formula  symmetry  functional  predicted band gap [eV]
HfMg2Zr3Mn3Ru3  Pmc21  ML-r²SCAN  0.00
orthorhombic Y$_{3}$HfTa$_{2}$Co$_{7}$Ni$_{14}$  Pbcm, No. 57  ML-r²SCAN  0.00
triclinic CrGe$_{8}$As$_{7}$S$_{8}$  P1, No. 1  ML-r²SCAN+rVV10  0.32
orthorhombic La$_{2}$InC$_{3}$  Pmm2, No. 25  ML-r²SCAN+rVV10  0.00